Estimates, from a fitted model

For each compound: ML-estimated thermal conductivity [W m⁻¹ K⁻¹]; ML-estimated average volume per atom [Å³ per atom]; ML-estimated modulus of compression [GPa]
NaGdW2O8 (sodium gadolinium tungstate) 2.9 12.81 110
RbGaTe2 1.2 35.5 18
BeGeAs2 37 19.59 78
AgAs2 (P21/c) 2.5 21.0 64
YbCd2As2 2.6 23.9 59
RbGdS2O8 2.4 13.83 49
Er6GaF2 3.1 22.2 73
LiSe 1.6 19.82 27
Cd3Cu1.88S0.12P10 2.5 19.69 69
Mg4Hf3S10 1.8 20.6 67
Cs3Bi2F6Cl3 0.43 25.2 20
Ce0.9La0.1O1.885 7.9 13.68 190
Cs2EuGaI2O9 1.2 18.78 37
NaAgSe 0.78 21.8 41
Yb0.02Gd0.98BO3 5.5 11.31 160
LiY0.2Lu0.8F4 3.8 11.66 90
CoHg3 13 19.14 71
CaSr2Bi2 1.2 37.6 31
Na4PbS3 1.5 23.9 28
ZnSn 64 21.8 54
Bi2Te0.02Se2.98 1.2 28.4 40
CeSbClO4 3.5 16.56 61
BaCo0.15Cr0.85S2 1.2 23.9 51
RbP5Sr2O15 1.4 14.25 48
tetragonal K3PSeS3 (P-42_1c) 0.9 27.9 18
Hf3Ni3As4 3.3 15.62 150
Li0.94Cs0.06NdTi2O6 1.9 11.47 140
Zn0.45Mg0.55Se 4.5 24.4 56
CuTiO3 4.1 10.98 90
hexagonal Nb0.05Mo0.95C1.007 (P-6m2) 67 10.43 350
Re2Ge3 9 15.28 200
ScSnTe3 1.1 31.3 30